Estimates, from a fitted model

Columns: ML-estimated incompressibility [gigapascals]; ML-estimated atomic volume [Å³]; ML-estimated room-temperature thermal conductivity [W/(m K)]
DyFeCa = 36.9 27.5 4.80
Nb2SnB = 171 15.89 30.1
HfAu = 158 19.07 36.9
ErB2.4Si1.6 (P4/mbm) = 146 12.43 30.2
HoPS4 (holmium thiophosphate) = 45.9 22.7 2.04
CoBr3 (cobalt(III) bromide) (P6_3/m) = 14.2 26.8 1.30
CuHfInSi = 121 17.05 28.1
Nb7Au0.25Ag0.75 = 179 17.89 18.0
Cr0.01Pt0.99 = 288 15.10 57
Ir0.12Ru0.88 = 324 13.64 89
Mn2W = 231 12.79 11.2
GdNiIn = 82 20.4 12.2
AgZrTe2 = 51 26.0 2.02
TbAgW2O8 = 120 13.02 1.77
Zn(FeSb3)4 = 94 21.8 1.79
CeP2Ru2 = 116 16.44 9.9
LiNO2 = 25.7 11.09 2.54
BiH3 = 13.4 16.32 4.12
CsGdGeO4 = 64 17.61 2.17
In0.12Zr0.88F3.3 = 49.8 14.60 2.23
Al2.01SiO5.4F0.6H0.43 (Pnma) = 165 9.48 6.2
SrH4SO6 = 40.8 10.72 1.04
Fe(BrO3)3 = 33.0 14.77 2.47
LiAlS2 (lithium aluminum disulfide) (R-3m) = 65 16.52 3.76